Formula, Space group, Case, Functional, Remark, Transition level above valence band (+1/0) [eV]
OsSi2P4, P21, Si vacancy, ML-r2SCAN with HSE06 band edges, further charges may be stable, 0.5
monoclinic Ti3O3N2, Cm, Ag at the Ti position, ML-HSE06, further charges may be stable, 0.6
monoclinic NaInAs, C2/m, As-on-In antisite defect, ML-DD-RSH-CAM, further charges may be stable, 0.4
monoclinic Ge(TeO3)2, P2_1/c, F at the Te position, ML-r2SCAN with HSE06 band edges, further charges may be stable, 1.9
orthorhombic C6H5AgN2O2S, P2_12_12_1, H vacancy defect, ML-HSE06, further charges may be stable, 0.4
rhombohedral Ba3SrZn2W2O12, R3m, Al at the Zn position, ML-r2SCAN with HSE06 band edges, further charges may be stable, 3.9
orthorhombic BaLu2O4, Pnma, Br at the O position, ML-HSE06, further charges may be stable, 4.7
Ra3Si2Se7, I4/mmm, F on Se's site, ML-HSE06, further charges may be stable, 1.6
AgMg2InS4, I-42m, Pm on Ag's site, ML-HSE06, further charges may be stable; 4f levels left out, 2.5
monoclinic Ag4CdSi2S7, Cc, P at the Si position, ML-r2SCAN with HSE06 band edges, further charges may be stable, 1.4
tetragonal K2MgH4, I4/mmm, Mg interstitial, ML-HSE06, further charges may be stable, 3.2
tetragonal Cd4TeSeS2, I-42m, P at the S position, ML-HSE06, further charges may be stable, 0.2
orthorhombic Zn2TaN3, Cmc2_1, Zn-on-N antisite defect, ML-HSE06, further charges may be stable, 2.5
monoclinic V2O3(SeO3)2, P2_1/c, Mo at the vanadium position, ML-HSE06, further charges may be stable, 2.3
hexagonal ordered W0.5Mo0.5Se2, P-6m2, F at the Se position, ML-HSE06, further charges may be stable, 0.6
cubic ZnRh2Se4, Fd-3m, Al at the Zn position, ML-r2SCAN with HSE06 band edges, further charges may be stable, 1.3
tetragonal BaLa2ZnS5, I4/mcm, Y at the Ba position, ML-HSE06, further charges may be stable, 2.3
Ti3Sn7O20, Cmmm, Nb on Ti's site, ML-HSE06, further charges may be stable, 2.9
monoclinic Cd2V2O7, P2_1/c, Cd-on-vanadium antisite defect, ML-r2SCAN with HSE06 band edges, further charges may be stable, 1.7
Ga4TiO8, C2/m, Ge on Ga's site, ML-r2SCAN with HSE06 band edges, further charges may be stable, 3.6
monoclinic SrBe6ON4, C2/c, Be vacancy defect, ML-HSE06, further charges may be stable, 0.6
tetragonal Sr3Sn2O7, I4/mmm, Sr interstitial, ML-HSE06, further charges may be stable, 4.0
rhombohedral LiNbO2, R3m, H interstitial, ML-r2SCAN with HSE06 band edges, further charges may be stable, 1.7
monoclinic MgZnTe2As2Se3, P2_1, Te interstitial, ML-r2SCAN+rVV10 with HSE06 band edges, further charges may be stable, 0.5
orthorhombic CaSc2O4, Cmcm, Zr at the Sc position, ML-DD-RSH-CAM, further charges may be stable, 5.5
orthorhombic TiO2, Pbcn, Nb at the Ti position, ML-HSE06, further charges may be stable, 3.7
monoclinic Mg2Ge2O4(O2), C2/m, Ga at the Mg position, ML-HSE06, further charges may be stable, 4.8
cubic BaF2, Fm-3m, F vacancy defect, ML-HSE06, further charges may be stable, 7.2
X1 phase Y2SiO5, -, N at the O position, ML-r2SCAN with HSE06 band edges, further charges may be stable, 1.7
monoclinic CH5O3P, P2_1/c, O interstitial, ML-HSE06, further charges may be stable, 1.3
Sr2NbN3, C2/c, C on N's site, ML-r2SCAN with HSE06 band edges, further charges may be stable, 0.7
monoclinic Nb2O5, C2/c, H interstitial, ML-r2SCAN with HSE06 band edges, further charges may be stable, 3.7